Task: estimate the ML-DFT-r2SCAN result for SrHPO3·H2O (space group P21/c).
Answer: isochoric specific heat at 298 K 0.67 J/(g K)